Approximate values from a learned model for known or invented materials (not simulated directly):

At the ML model of a dielectric-dependent hybrid+SOC level, a PbSnO3/BiGaO3 heterostructure, pseudomorphic on SrTiO3(001) (remark: this method failed a lab check) shows a hole barrier from the first layer into the second of -0.33 eV.
At the ML-DFT (r2SCAN) level, Si3C2 in I4_1/amd, #141 shows a phonon-limited resistivity at 300 K of 18.3 μΩ cm.
According to ML-hybrid DFT (HSE06), SiO2-Al2O3-SrO glass (molar ratio 78.2:14.9:6.9) (remark: a learned potential made the glass) has an estimated gap with tail states of 5.78 eV.
At the ML-r²SCAN+rVV10 level, Au(111) on Si-ended Ti3SiC2(0001) (312 MAX structure) (remark: this method failed a lab check) shows a work of separation of 2.61 J/m².
According to an ML model of a learned potential, amorphous Si61Sc23La16 oxynitride with 23% N has a density of 3.57 g/cm³.
According to ML-r²SCAN+rVV10 with HSE06 band edges, P63/mmc Os(10-11) on Pbcn Rh2O3(100) (remark: this method failed a lab check) has an electron barrier of 1.05 eV.
According to ML-r²SCAN+rVV10, Zr5Sn4Sb2Te9Se in Pc has a shear modulus of 34.6 GPa.
At the ML-DFT (r2SCAN) level, a Ni3Co2Mg(010) slab in Cmmm, #65 shows a work function of 4.13 eV.
At the ML-DFT (r2SCAN) level, the Na impurity in Pd at T = 600 K shows a free energy of segregation to grain boundaries of -0.24 eV.
According to ML-DFT (r2SCAN), the (101) surface of YAu2B2 in I4/mmm has a work function of 3.29 eV.
According to ML-hybrid DFT (HSE06), the point defect Ni(Mg) in ordered MgSnAs1.5P0.5 in C2, #5 (remark: further charges may be stable) has a transition level above valence band (+1/0) of 0.04 eV.
According to ML-DFT (r2SCAN), a Ta2Fe2La3CaP2N6(001) slab in P4mm, #99 has a surface energy of 0.98 J/m².
According to ML-DFT (r2SCAN), Sc2O3-SiO2 glass (molar ratio 43.9:56.1) (remark: a learned potential made the glass) has a formation energy of -3.35 eV/atom.
According to ML-DFT (r2SCAN), the (110) surface of CsVN2 in Pbam has an ionization energy of 2.87 eV.
According to ML-r²SCAN+rVV10, Be6Cu2Pd in I4/mmm, #139 has an estimated band gap of 0.00 eV.
At the ML-r²SCAN+U level, HfNiTeO6 in P-31c, #163 shows an electron effective mass of 0.53 electron masses.